Estimates for ideal, clean interfaces

{"compound": "YB₆(110) on AlInAs₂(100) [zincblende (110)]", "method": "ML-predicted r2SCAN+rVV10", "remark": "this method failed a lab check: work of separation", "work of separation [J/m²]": 1.7}
{"compound": "Nb₃Pt(111) on PbI₂(0001)", "method": "ML-predicted r2SCAN+rVV10", "remark": "this method failed a lab check: work of separation", "work of separation [J/m²]": 1}
{"compound": "Ta₆S(101̄) on ScNbO₄(010)", "method": "ML-predicted r2SCAN+rVV10", "remark": "this method failed a lab check: work of separation", "work of separation [J/m²]": 1.8}
{"compound": "I4/m Ta4N5(001) on Pm-3m LaCd(111)", "method": "ML-predicted r2SCAN+rVV10", "work of separation [J/m²]": 2.2}